amorphous As32Ge9Si8S42Se9
functional: an ML model of a learned potential
mass density: 3.06 g/cm3

amorphous silicon titanium tantalum oxynitride (Ti/(Si+Ti+Ta) = 0.23, Ta/(Si+Ti+Ta) = 0.17, N/(N+O) = 0.37)
functional: an ML model of a learned potential
mass density: 3.93 g/cm3

amorphous titanium silicon oxynitride (Si/(Ti+Si) = 0.41, N/(N+O) = 0.33)
functional: an ML model of a learned potential
mass density: 3.63 g/cm3

amorphous silicon lanthanum scandium oxynitride (La/(Si+La+Sc) = 0.35, Sc/(Si+La+Sc) = 0.27, N/(N+O) = 0.3)
functional: an ML model of a learned potential
mass density: 4.55 g/cm3

a-Si0.17Te0.23Se0.6
functional: an ML model of a learned potential
mass density: 4.01 g/cm3

amorphous Sb74Y26 oxide
functional: an ML model of a learned potential
mass density: 4.64 g/cm3

a-Ge0.08Si0.17Te0.49Se0.26
functional: an ML model of a learned potential
mass density: 4.38 g/cm3

a-Si0.81Sc0.13Al0.06O1.9
functional: an ML model of a learned potential
mass density: 2.33 g/cm3

a-Sc0.92Al0.08O1.5
functional: an ML model of a learned potential
mass density: 3.80 g/cm3

amorphous Sb74Al20La6 oxide
functional: an ML model of a learned potential
mass density: 4.40 g/cm3

a-Si0.52Al0.48O1.76
functional: an ML model of a learned potential
mass density: 2.46 g/cm3

a-Te0.61Sr0.39O1.61
functional: an ML model of a learned potential
mass density: 4.56 g/cm3

germanium-arsenic-tellurium-sulfur glass (17 at.% Ge, 7 at.% As, 34 at.% Te and 42 at.% S)
functional: an ML model of a learned potential
mass density: 3.92 g/cm3

a-Ge0.13Sb0.16Te0.71
functional: an ML model of a learned potential
mass density: 5.73 g/cm3

amorphous Si53Sc41Y6 oxynitride with 6% N
functional: an ML model of a learned potential
mass density: 3.08 g/cm3

amorphous As94Sc6 oxide
functional: an ML model of a learned potential
mass density: 3.52 g/cm3